Formula, Space group, Case, Theory, Remark, Result
ZnPdO2, P42/mmc, -, ML-r2SCAN, -, electron band mass 0.60 m_e
K2NbI6, Fm-3m, -, ML-r2SCAN+rVV10, -, electron band mass 1.19 m_e
orthorhombic Al3Ga2Rh4Zn2Zr, "Pnma, no. 62", -, ML-r2SCAN, -, Drude plasma energy ħΩ_p 3.44 eV
orthorhombic Zn2TiO4 (zinc orthotitanate), "Imma, no. 74", hydrogen interstitial (H_i), "an ML model of the study of a defect (r2SCAN, against HSE06's band edges, with one trapped carrier's self-interaction removed)", further charges may be stable, "energy of formation of the defect with the Fermi energy at the gap centre, in the growth limit that favours it 0.18 eV"
"GaP(110) [F-43m] on MgSiAs2(101) [I-42d], coincidence cell 2", -, -, ML-r2SCAN+rVV10 with HSE06 band edges, -, valence band offset (GaP relative to MgSiAs2) -0.21 eV
tetragonal BiRh2Sr5, "I4/mcm, no. 140", -, ML-r2SCAN, -, heat of formation -0.52 eV per atom
monoclinic PdSe4Si (001), "P2/m, no. 10", -, ML-r2SCAN+D4, -, surface energy γ 0.14 J/m2
C7H7NO5Cd, P-1, -, ML-r2SCAN+rVV10, -, effective mass (holes) 8.2 m_e
Ru(In) alloy at 900 K, -, -, ML-r2SCAN, -, free energy of grain boundary segregation -0.72 eV
"AlGaSb (Al content 93.75%)/GaSb heterostructure, coherently strained to (001)-oriented In0.1875Al0.8125Sb", -, -, ML-HSE06+SOC, this method failed a lab check, conduction band offset (GaSb relative to Al0.9375Ga0.0625Sb) -0.60 eV
CuScS2(11-20) [P3m1] on top of LaPd3(100) [Pm-3m], -, -, ML-r2SCAN+rVV10, this method failed a lab check, ideal work of separation 2.04 J/m2
tetragonal ordered Ga0.5In0.5Co3, "P4/mmm, no. 123", -, ML-r2SCAN, -, shear modulus G 62 GPa